Surrogate-model predictions

TiO2 (I41/amd), W migration by the interstitial mechanism, anatase, charge +3
functional: surrogate r2SCAN meta-GGA
migration barrier: 1.75 eV

diamond-cubic Si, Va_Si-mediated Sb_Si diffusion, net charge 0
functional: ML-predicted HSE06 hybrid DFT
migration barrier: 1.32 eV

zinc blende GaP, interstitial Br (Br_i) diffusion, singly negative
functional: surrogate r2SCAN meta-GGA
migration barrier: 0.92 eV

wurtzite AlN, Va_N-mediated As_N diffusion, triply positive
functional: ML-r2SCAN meta-GGA
migration barrier: 3.45 eV

zinc blende AlAs, Va_Al-mediated Ca_Al diffusion, net charge -4
functional: ML-predicted r2SCAN meta-GGA
migration barrier: 2.12 eV

bixbyite In2O3, interstitial Mo (Mo_i) diffusion, doubly positive
functional: ML-estimated r2SCAN meta-GGA
migration barrier: 1.65 eV

zinc blende CdTe, Va_Cd-mediated B_Cd diffusion, singly negative
functional: ML-r2SCAN meta-GGA
migration barrier: 2.02 eV

zinc blende BAs, interstitial O (O_i) diffusion, doubly negative
functional: ML-r2SCAN meta-GGA
migration barrier: 1.81 eV

Pt (Fm-3m), Ge migration by the vacancy mechanism, fcc, on Pt's site, paired with a vacancy of Pt
functional: ML-r2SCAN meta-GGA
migration barrier: 0.87 eV

C54 TiSi2, Va_Si-mediated Ta_Si diffusion
functional: estimated r2SCAN meta-GGA
migration barrier: 1.68 eV

HfO2 (P21/c), Cr migration by the interstitial mechanism, monoclinic, charge 0
functional: ML-r2SCAN meta-GGA
migration barrier: 2.58 eV

Ag (Fm-3m), La migration by the vacancy mechanism, fcc, on Ag's site, paired with a vacancy of Ag
functional: estimated r2SCAN meta-GGA
migration barrier: 0.91 eV